This document contains no calculations or measurements, only machine-learned estimates of what each named method would give. Some random noise has been added.

According to ML-estimated DFT (r2SCAN), the segregation energy (dopant energy at the best interface site minus that inside the semiconductor) for a single S atom replacing Si at the junction of YGe (CrB type) and Si(001) (remark: an idealized interface) equals -3.0 eV.
The short answer is that the ML-estimated hybrid DFT (HSE06) binding energy E$_b$ (positive if bound) for neutral defects for Ag at an interstitial site complexed with S at an interstitial site in HfZrO$_4$ (Pc, alloy with ordered site occupancy) is about 3.8 eV.
The table lists the ML-estimated DFT (r2SCAN) segregation energy (final minus initial energy as the dopant leaves the semiconductor interior for the best interface site) for Ta3Sn on Si(111) with the Ru interstitial at the interface (remark: an idealized interface) as -2.87 eV.
System: the complex formed by interstitial Mo and interstitial Fe in GaSb (gallium(III) antimonide); functional: ML-estimated hybrid DFT (HSE06); association energy (neutral pair from neutral constituents, energy released on pairing): 2.25 eV.
Within the ML-estimated r²SCAN+rVV10 approximation, the separation energy per unit area (after relaxation, impurity kept on the side that minimizes the energy) for Na(110) in contact with N-terminated TaN(0001) (tungsten carbide structure) across an interface containing 9.0 atoms/nm² of S (remark: this method has passed no lab check, and failed one on pairs that react) takes the value 0.4 J m-2.
Density functional theory with ML-estimated hybrid DFT (HSE06) puts the Eb for neutral pair from neutral constituents (energy released on pairing) for a nickel interstitial defect complexed with hydrogen at the carbon position (Ni_i–H_C) in zinc-blende SiC at 4.24 eV.
The ML-estimated DFT (r2SCAN) value of the best-site segregation energy (interface minus semiconductor interior) for an interface between GdSi (FeB type) and Ge(001) containing one Zr atom in an interstitial position (remark: an idealized interface) is -4.39 eV.
ML-estimated DFT (r2SCAN) puts the minimum segregation energy (interface minus semiconductor interior, at the most favourable site) for the C_i defect at the interface of VP4 (relaxed from COD 1536132) on SiGe(001) (remark: an idealized interface) at -2.4 eV.
Here the complex binding energy (positive means attraction) for neutral defects for the complex formed by a substitutional molybdenum atom and an interstitial nickel atom in diamond cubic silicon (Fd-3m, no. 227) is given by ML-estimated hybrid DFT (HSE06) as about 1.1 eV.
Property: relaxed separation work (lower of the values for leaving the impurity on the film or on the substrate); system: Cd(0001)/B-terminated ScB2(11-21) (aluminium diboride type) with a sheet density of 1.3e15 N atoms per cm² between film and substrate (remark: this method has passed no lab check, and failed one on pairs that react); ML-estimated r²SCAN+rVV10 value: 1.0 J m-2.
